Machine-learning estimates, not calculations

When I at a site normally held by O immediately neighbouring one Zr atom in an interstitial position in monoclinic ZrO2 is calculated with ML-estimated HSE06, the charge-conserving binding energy for I_O(+1) + Zr_i(+2) → I_O–Zr_i(+3) is 0 eV.

When an interstitial F atom next to an interstitial vanadium atom in Si is calculated with estimated hybrid DFT (HSE06), the association energy (F(i)^{+1} + vanadium(i)^{+1} ⇌ (F(i)-vanadium(i))^{+2}, energy released on pairing) is 0.42 eV.

When Be on the Al sublattice adjacent to substitutional N on the O site in α-Al2O3 is calculated with ML-predicted HSE06, the charge-conserving binding energy for Be_Al(0) + N_O(+1) → Be_Al–N_O(+1) is 2.01 eV.

We ran ML-predicted HSE06 on a complex of Te substituting for O and an extra, interstitial O atom in monoclinic HfO2 (remark: shallow levels aren't counted) and found that its ε(+6/+4) referenced to the valence band edge is 0.77 eV.

When one H atom in an interstitial position as a nearest neighbour of one Mg atom in place of a host Zr atom in Hf0.5Zr0.5O2 in hafnia's polar orthorhombic form, with Hf and Zr in alternate (001) planes is calculated with ML-predicted HSE06 (remark: shallow levels aren't counted), the (+2/+1) level measured from the valence band maximum is 0.49 eV.

When the 1NN complex of O occupying one Si site with the Pt_C substitutional defect in 4H-SiC (P63mc) is calculated with ML-HSE06 (remark: shallow levels aren't counted), the distance of the +2/+1 level below the conduction band is 2.19 eV.

When the K interstitial adjacent to As occupying one O site in α-quartz SiO2 is calculated with estimated HSE06, the energy lowering upon pairing, As_O(+1) + K_i(+1) → As_O–K_i(+2) is -0.57 eV.

When Mo on Ga's site next to interstitial Mn in wurtzite GaN is calculated with ML-HSE06 (remark: shallow levels aren't counted), the transition level above valence band (+2/+1) is 1.69 eV.

When the Lu_Ga-S_O complex in β-Ga2O3 (C2/m) is calculated with ML-HSE06 (remark: shallow levels aren't counted), the +2/0 thermodynamic level (from VBM) is 1.69 eV.